Learned estimates of DFT results for possibly hypothetical materials (not first-principles results).

Cr(100)/1L MoS2 contact by ML-r2SCAN+rVV10 with HSE06 band edges (remark: this method failed a lab check) => φBn 1.0 eV